A fitted model's guesses for possibly hypothetical materials.

Within ML-r2SCAN+U, TlU(NbO4)2 (space group P-3m1, #164) is found to have an electron mass (in the ab plane) of 2.42 m_e.

Ra2CuO2Re (space group R-3m, #166) was studied in ML-r2SCAN+rVV10, where its electron mass (in the ab plane) equals 0.65 m_e.

Sc(H2VO4)3 (space group P4/mbm, #127) was studied in ML-r²SCAN, where its electron mass (in the ab plane) equals 5.4 m_e.

Within ML-r²SCAN, Lu2La4S9 (space group P-3c1, #165) is found to have an electron mass (in the ab plane) of 2.42 m_e.

Within ML-r2SCAN+U, FeMnAsO6 (space group P-31c, #163) is found to have an electron mass (in the ab plane) of 2.32 m_e.

Within ML-r²SCAN, MgGeF6 (space group P312) is found to have an electron mass (in the ab plane) of 0.63 m_e.

Within ML-r²SCAN, Sr3Y4Tl3GaF24 (space group P312, #149) is found to have an electron mass (in the ab plane) of 1.61 m_e.

Within ML-r2SCAN+rVV10, CsMgAs (space group P4/nmm, #129) is found to have an electron mass (in the ab plane) of 0.269 m_e.

Ba5Ru2O9Cl2 (space group P63/mmc) was studied in ML-r²SCAN, where its electron mass (in the ab plane) equals 3.6 m_e.

KRhWO6 (space group P312, #149) was studied in ML-r²SCAN, where its electron mass (in the ab plane) equals 8.1 m_e.

Within ML-r²SCAN, BaMgIn4Se8 (space group R3m) is found to have an electron mass (in the ab plane) of 0.122 m_e.

Within ML-r²SCAN, Cu2SnGeS4 (space group I-42m, #121) is found to have an electron mass (in the ab plane) of 0.57 m_e.

CsTlPd2F6 (space group R3, #146) was studied in ML-r²SCAN, where its electron mass (in the ab plane) equals 3.2 m_e.

Within ML-r2SCAN+rVV10, K3As (space group P63/mmc) is found to have an electron mass (in the ab plane) of 0.172 m_e.

Within ML-r²SCAN, Gd2MnO2S2 (space group P-4m2) is found to have an electron mass (in the ab plane) of 1.20 m_e.

Within ML-r2SCAN+rVV10, ordered CaTe0.8S0.2 (space group P3m1, #156) is found to have an electron mass (in the ab plane) of 0.68 m_e.

MgAg2RhF6 (space group I4/mmm) was studied in ML-r2SCAN+U, where its electron mass (in the ab plane) equals 0.71 m_e.

SrRaK2P2 (space group P32, #145) was studied in ML-r²SCAN, where its electron mass (in the ab plane) equals 0.273 m_e.

Mg2Tl4WO2F11 (space group P-6m2, #187) was studied in ML-r2SCAN+U, where its electron mass (in the ab plane) equals 3.0 m_e.

Rb3FeO2 (space group P41212) was studied in ML-r²SCAN, where its electron mass (in the ab plane) equals 1.26 m_e.

Within ML-r²SCAN, BaCd2V2O8 (space group P-3) is found to have an electron mass (in the ab plane) of 3.4 m_e.

AgSn3(AsO4)6 (space group P-6c2, #188) was studied in ML-r2SCAN+U, where its electron mass (in the ab plane) equals 8.4 m_e.

ordered Hg0.5Cd0.5Te (space group P-4m2, #115) was studied in ML-r2SCAN+rVV10, where its electron mass (in the ab plane) equals 0.039 m_e.

Sc(H2NO4)3 (space group R3c, #161) was studied in ML-r²SCAN, where its electron mass (in the ab plane) equals 6.6 m_e.